hexagonal MgMnCdS4 [P6_3mc]; ML-r2SCAN+SOC; spin-splitting parameter α of the valence band 0.0429 eV Å
HfZn12 [I4/mmm]; ML-r²SCAN; C12 55 GPa
monoclinic LaAu4In5 [C2/m]; ML-r²SCAN; universal anisotropy index A^U 1.24
orthorhombic Y4ZnGe3 [Pmm2]; ML-r²SCAN; transverse contraction ratio 0.218
trigonal CoIr2PtRh [P3m1]; ML-r²SCAN; cohesive energy per atom 6.03 eV atom⁻¹
hexagonal Cr2Sn3 [P6_3/mmc]; ML-r²SCAN; DFT+SOC formation energy 0.15 eV atom⁻¹
ZnMnCl4 [R-3m]; ML-r2SCAN+U+rVV10 shifted to the HSE06 gap; index of refraction for c-polarized light (589 nm) 1.84
BaSrCa2Si2 [P-1]; ML-r²SCAN; C11 57 GPa
orthorhombic Se3O4 [Pbcm]; ML-r2SCAN+U; F_vib including zero-point energy at 100 K 56.0 meV/atom
monoclinic Sr8PtSi2O14 [C2/m]; ML-r²SCAN; electron mass parallel to the c-axis 2.9 m₀
orthorhombic LaGe2ClO5 [Pca2_1]; ML-r²SCAN; max. piezo charge constant d (shear mode) 8.7 pC/N
monoclinic LaBO3 [P2_1/c]; ML-r²SCAN; maximum polar-mode LO frequency ωLO 1401 cm-1
tetragonal Ta3Au5Si2 [P4/mbm]; ML-r²SCAN; volume per atom 17.0 A^3/atom
monoclinic FeAuBiO6 [C2/c]; ML-r²SCAN; estimated SOC-corrected band gap 0.10 eV
trigonal SrCdS2 [P3m1]; ML-r2SCAN+rVV10 and r2SCAN; peak electromechanical coupling k² of the shear thickness mode 13.0 %
hexagonal Ca2Zn2Sb2O [P6_3/mmc], at 300 K; ML-r²SCAN; median vg of heat-carrying phonons 2.25 km/s
trigonal Ni3As2S8 [P-3m1]; ML-r2SCAN+rVV10; bulk modulus 23 GPa
triclinic BaCa4MgGaSn6 [P1]; ML-r²SCAN; R at λ = 633 nm 50.7 %
monoclinic Gd8AgGa7O24 [P2_1/m], at 300 K; ML-r2SCAN+rVV10; coherence contribution to lattice thermal conductivity in percent 14.1
YScCu3Pd3Au5 [P-4m2]; ML-r²SCAN; lowest plasmon excitation energy 10.7 eV
Cu2WS4 [I-42m], at 300 K; ML-r2SCAN+rVV10; lattice thermal diffusivity 4.2 mm²/s
Sc3In13 [P4/mmm]; ML-r²SCAN; quasi-static Q_LSPR (−ε1/ε2) at 633 nm 0.81
tetragonal Li7TaN4 [P4_2/nmc]; ML-r²SCAN; C12 44 GPa
monoclinic KScHSe2O7 [P2_1/m]; ML-r2SCAN+U; dE_g/dP -12 meV/GPa